According to ML-r2SCAN+rVV10, a cubic Li2S(111)/tetragonal BaSrTi2O6(110) [perovskite (100)] junction (remark: this method failed a lab check) has an interfacial work of separation of 1.1 J m-2.
At the ML-r2SCAN level, Ti3Ga7Ag14Sb2 (P63/mmc) shows a predicted energy gap of 0.0 eV.
At the ML-r2SCAN level, CrNi6Ru2 (C2/m, no. 12) shows a plasma frequency ωp of 3.6 eV.
At the ML-HSE06 + SOC level, the interface of MgS with In0.1875Al0.6875Ga0.125As (substrate: GaAs0.1875P0.8125(001)) (remark: this method failed a lab check) shows a valence-band edge of MgS above that of In0.1875Al0.6875Ga0.125As of -2.4 eV.
At the ML-r2SCAN with HSE06 band edges level, the InP(001)/PdSb2 interface (remark: this method failed a lab check) shows an n-SBH of 0.5 eV.
At the ML model of a learned potential level, amorphous 35.5Ta2O5-27.1La2O3-24.3Al2O3-13.1SiO2 (mol%) shows a ρ_mass of 6.1 g/cm3.
According to ML-HSE06, the (010) surface of C17H16BrNO3S (P-1) (from the bulk band edges) has an E_vac − E_VBM of 6.0 eV.
At the ML-r2SCAN level, one gold and one aluminum atom with their lattice sites swapped in AuAl (Pnma, no. 62) (charge: 0) shows a total energy change on exchanging the positions of two nearby atoms of 1.4 eV.
According to ML-HSE06, germanium on the zinc site (Ge_Zn) in tetragonal inverse spinel Zn2GeO4 (remark: further charges may be stable) has a (1+/0) defect level above the top of the valence band of 3.7 eV.
According to ML-r2SCAN, EuAg11 (I41/amd) has a plasma frequency ωp of 4.8 eV.
According to an ML model of a learned potential, amorphous 52SrO-45.9GeO2-2La2O3 (mol%) has a ρ_mass of 4.3 g/cm3.
According to ML-r2SCAN+rVV10, the (30-1) surface plane of Sb3PO6 (P2_1, no. 4) has a γ_surf of 0.4 J m-2.
At the ML-r2SCAN and r2SCAN+rVV10 level, ScAs3S6 (R3, no. 146) shows an optical dielectric constant of 9.
At the ML-r2SCAN level, PtAl2 (Fm-3m, no. 225) shows a modulus of rigidity (G) of 44 GPa.
At the ML-r2SCAN level, Ga10Ni4Ge7 (C2/m, no. 12) (remark: without LO-TO splitting) shows a highest-frequency Γ mode without LO–TO splitting of 275 cm^-1.
At the ML-HSE06 level, matlockite-type PbBrF shows a predicted energy gap of 3.8 eV.